compound  symmetry  system  theory  remark  result
RuScNOF$_{6}$  C2/c  -  ML-DFT (r2SCAN)  without LO-TO splitting  top zone-centre optical mode 2273 cm⁻¹
cubic CaO(100)/cubic ThO$_{2}$(111) interface  -  -  ML-r2SCAN+rVV10 with HSE06 band edges  -  valence band offset E$_{v}$(CaO) − E$_{v}$(ThO$_{2}$) 0.79 eV
K$_{4}$N$_{2}$F$_{5}$  Immm  -  ML-DFT (r2SCAN)  -  bare plasma frequency ω$_{pl}$ 0.75 eV
Ca4Mg8Ni3O15  Ama2  (100) surface, from the bulk band edges  ML-hybrid DFT (HSE06)  -  IP 4.83 eV
Mg$_{4}$GeTe$_{5}$  R$\bar{3}$m  -  ML-r2SCAN+rVV10  -  static dielectric constant κ 50.5
C$_{15}$H$_{20}$O$_{2}$  Cc  -  ML-r2SCAN+rVV10  -  hole effective mass 12.3 m_e
Y$_{4}$Ca$_{3}$O$_{9}$  R$\bar{3}$c  (11$\bar{2}$0)-oriented surface  ML-DFT (r2SCAN)  -  IP 4.38 eV
MoMnSr$_{2}$N$_{4}$  P6$_{3}$/m  -  ML-DFT (r2SCAN)  -  formation energy from the elements -0.91 eV atom⁻¹
ZnSe/SiGe (Ge fraction 0.03125) heterojunction grown on ZnSe(001)  -  -  ML-HSE06 + SOC  this method failed a lab check  valence band offset E$_{v}$(ZnSe) − E$_{v}$(Si$_{0.96875}$Ge$_{0.03125}$) -0.81 eV
La9Nb4Si3C2  P-3m1  -  ML-DFT (PBEsol)  -  bulk modulus 63 GPa
rhombohedral La$_{4}$Ti$_{3}$O$_{12}$(10$\bar{1}$4)/marcasite-type OsSb$_{2}$(010) interface  -  -  ML-r2SCAN+rVV10 with HSE06 band edges  -  valence band offset E$_{v}$(La$_{4}$Ti$_{3}$O$_{12}$) − E$_{v}$(OsSb$_{2}$) -2.42 eV
hexagonal GaS(0001)/4H SiC(0001)A interface, fit 2  -  -  ML-r2SCAN+rVV10 with HSE06 band edges  -  valence band offset E$_{v}$(GaS) − E$_{v}$(SiC) 0.29 eV